This document contains no calculations or measurements, only machine-learned estimates of what each named method would give. Some random noise has been added.

ML-predicted r2SCAN segregation energy (dopant energy at the best interface site minus that inside the semiconductor) for the B_Si substitutional defect at the boundary between Si(001) and a film of YPt2 (remark: an idealized interface): -0.3 eV.
With the ML-predicted r2SCAN+rVV10 functional, the work of separation (relaxed separated slabs minus the joined interface, per unit area, with the impurity on its preferred side) for Re(0001)/Pb-ended tetragonal perovskite-type PbTiO3(100) with S at a dose of 7.7e14 cm^-2 between film and substrate (remark: this method failed a lab check: a work of adhesion's change between two substrates) works out to about 0.42 J/m².
ML-predicted HSE06 puts the complex binding energy (sum of the two neutral formation energies minus that of the neutral pair) for the Ta-on-Be substitution next to a vacancy left by a missing Be atom in wurtzite BeO at 8.64 eV.
Within the ML-predicted r2SCAN approximation, the best-site segregation energy (interface minus semiconductor interior) for the Au interstitial in the interfacial region of Gd3Si5/Ge(110) (remark: an idealized interface) takes the value -3.3 eV.
The ML-predicted r2SCAN number for the minimum segregation energy (interface minus semiconductor interior, at the most favourable site) of Zn on the Si sublattice at the plane of contact between Ta and Si(110) (remark: an idealized interface) is -1.8 eV.
For TaN(10-11) (ε-TaN structure) covered first with S impurities at 1.4e15 cm⁻² and then with Sb(0001) (remark: this method has passed no lab check, and failed one on pairs that react), ML-predicted r2SCAN+rVV10 gives the relaxed separation energy per unit area as 0.7 J/m².
The value we adopt for the ML-predicted HSE06 attachment energy (one extra neutral interstitial joining a neutral cluster, positive if bound) of the complex formed when an extra Mo atom between lattice sites joins a single Ge4V defect in Si is 2.5 eV.
We consider Br substituting for O directly beside one Nb atom in place of a host In atom in InGaZnO4 (P2/m), for which the ML-predicted HSE06 neutral complex binding energy is -1.09 eV.
For reference, the ML-predicted r2SCAN interfacial segregation energy for a single Be atom replacing Si located at the Si(111)/Rh2Sn (relaxed from COD 1522864) boundary (remark: an idealized interface) is -1.74 eV.
The interstitial binding energy (relative to the existing neutral cluster and a distant neutral interstitial, positive if bound) for the Mn interstitial held at a complex of one vacancy and two N on adjoining lattice sites in Si, according to ML-predicted HSE06, is 2.00 eV.
If you need the defect-defect binding energy for a defect pair in litharge-type SnO with a single B interstitial next to the Cl_i defect (remark: all defects neutral), ML-predicted HSE06 gives about 0.2 eV.
For reference, the ML-predicted r2SCAN work of separation after relaxation for Pd(111) in contact with ζ-Fe2N-type Mo2C(111) across an interface containing 7.1e14 F atoms per square centimetre (remark: not checked against measurements) is about 0.54 J/m2.
The ML-predicted r2SCAN value of the energy of segregation (dopant at the optimal interface site minus dopant in the semiconductor) for substitutional Mg on the Si site at the boundary between Si(001) and a film of Ga (remark: an idealized interface) is about -2.4 eV.
